Machine-learning estimates, not calculations

Calculations on substitutional silver on the silicon sublattice next to a silicon vacancy in beta-Si3N4 (space group P63/m) with surrogate HSE06 (remark: shallow levels aren't counted) yield a -1/-2 charge-state transition energy above the VBM of 2.04 eV.
Calculations on the nearest-neighbour pair of the C-on-Si substitution and an extra N atom between lattice sites in α-quartz SiO2 with ML-HSE06 (remark: shallow levels aren't counted) yield a transition level above valence band (+2/+1) of 0.72 eV.
Calculations on W occupying one Zr site and the Se-on-O substitution side by side in monoclinic ZrO2 with ML-HSE06 (remark: shallow levels aren't counted) yield a transition level above valence band (-1/-2) of 5.01 eV.
With estimated HSE06, we obtain for one Co atom in an interstitial position with an interstitial N atom as its nearest neighbour in baddeleyite-type HfO2 (remark: shallow levels aren't counted) a transition level above valence band (-3/-4) of 5.58 eV.
Calculations on one Ta atom in place of a host Zn atom with an interstitial Be atom as its nearest neighbour in wurtzite ZnO (space group P63mc) with surrogate HSE06 (remark: shallow levels aren't counted) yield a +2/+1 level, VBM-referenced of 2.22 eV.
Calculations on Mo replacing a Ga atom beside Cl replacing an As atom in zinc-blende GaAs (space group F-43m) with estimated HSE06 (remark: shallow levels aren't counted) yield a ε(+1/0) above the valence band maximum of 1.13 eV.
With estimated HSE06, we obtain for Ga on Cd's site next to O on Te's site in zinc-blende CdTe (space group F-43m) (remark: shallow levels aren't counted) a (+1/-1) level measured from the valence band maximum of 1.49 eV.
With ML-estimated HSE06, we obtain for W occupying one Si site paired with one As atom in place of a host Si atom at nearest-neighbour distance in 4H-SiC (remark: shallow levels aren't counted) a thermodynamic +1/0 level above the valence band of 2.5 eV.
With surrogate HSE06, we obtain for substitutional P on the In site immediately neighbouring Fe on the In sublattice in InGaZnO4 (space group P2/m) (an ordered alloy) (remark: shallow levels aren't counted) a ε(+2/+1) − E_V of 1.84 eV.
Calculations on one Li atom in place of a host Al atom directly beside substitutional Hf on the Al site in α-Al2O3 with ML-predicted HSE06 (remark: shallow levels aren't counted) yield a transition level above valence band (0/-1) of 1.08 eV.
Calculations on substitutional cadmium on the aluminum sublattice paired with silicon substituting for aluminum in wurtzite AlN with surrogate HSE06 (remark: shallow levels aren't counted) yield a +1/0 level relative to the VBM of 0.47 eV.
With surrogate HSE06, we obtain for Sn on C's site next to interstitial F in diamond (C) (remark: shallow levels aren't counted) a transition level above valence band (0/-1) of 1 eV.
Calculations on an interstitial vanadium atom next to an yttrium-on-aluminum substitution in rhombohedral LAO (space group R-3c) with ML-predicted HSE06 (remark: shallow levels aren't counted) yield a trap level Et − Ev (3+/2+) of 2.27 eV.
Calculations on Ag on Hf's site next to a vacancy of O in HfZrO4 (space group Pc) (an ordered alloy) with ML-predicted HSE06 (remark: shallow levels aren't counted) yield a ε(0/-1) referenced to the valence band edge of 1.36 eV.
With surrogate HSE06, we obtain for O on the N site paired with substitutional Sn on the Si sublattice in orthorhombic Si2N2O (remark: shallow levels aren't counted) a thermodynamic charge transition level (+1/-1) from the valence band of 3.2 eV.
Calculations on C on Si's site next to interstitial Mn in diamond cubic Si (space group Fd-3m) with ML-HSE06 (remark: shallow levels aren't counted) yield a transition level above valence band (+2/+1) of 0.25 eV.
With ML-predicted HSE06, we obtain for a Li atom at an interstitial site beside a V_Mo vacancy in 2H-MoS2 (space group P63/mmc) (remark: shallow levels aren't counted) a ε(0/-1) − E_V of 0.3 eV.
Calculations on Ga on the Y sublattice next to substitutional W on the Y site in bixbyite Y2O3 with surrogate HSE06 (remark: shallow levels aren't counted) yield a position of the +3/+2 level above the VBM of 2.43 eV.
With ML-predicted HSE06, we obtain for In on Si's site next to interstitial vanadium (V, which isn't a vacancy) in zinc-blende SiGe (space group F-43m) (an ordered alloy) (remark: shallow levels aren't counted) a transition level above valence band (+1/0) of 0.58 eV.
With ML-HSE06, we obtain for the Al vacancy beside Re substituting for Al in cubic AlAs (remark: shallow levels aren't counted) an energy of the +1/0 transition above the valence band top of 0.47 eV.
Calculations on the N_O-Mn_i pair in periclase (MgO) with ML-estimated HSE06 (remark: shallow levels aren't counted) yield a +3/+2 charge-state transition energy above the VBM of 1.52 eV.
With ML-HSE06, we obtain for a chlorine atom occupying a nitrogen site next to the nitrogen vacancy in α-GaN (remark: shallow levels aren't counted) a (+2/+1) level measured from the valence band maximum of 2.24 eV.
Calculations on the Li_i defect as a nearest neighbour of an empty O lattice site in rutile TiO2 with estimated HSE06 (remark: shallow levels aren't counted) yield a E(+3/+1) − E_VBM of 3.03 eV.
Calculations on Mo on Ga's site next to Y on Ga's site in β-Ga2O3 with ML-predicted HSE06 (remark: shallow levels aren't counted) yield a transition level above valence band (+3/+2) of 1.35 eV.
With ML-estimated HSE06, we obtain for C on O's site next to Ta on Si's site in zircon-type ZrSiO4 (remark: shallow levels aren't counted) a location of ε(0/-1) above the valence band edge of 3.32 eV.
With ML-HSE06, we obtain for the nearest-neighbour configuration of Te substituting for Ge and Li at an interstitial site in germanium (remark: shallow levels aren't counted) a transition level above valence band (+3/+1) of 0.44 eV.
Calculations on one Mg atom in place of a host La atom paired with substitutional N on the O site at nearest-neighbour distance in hexagonal La2O3 (space group P-3m1) with surrogate HSE06 (remark: shallow levels aren't counted) yield a (+1/-1) level measured from the valence band maximum of 2.38 eV.
Calculations on Cr at an interstitial site in the first coordination shell of a vacancy left by a missing B atom in cubic BN with surrogate HSE06 (remark: shallow levels aren't counted) yield an energy of the +1/0 transition above the valence band top of 2.05 eV.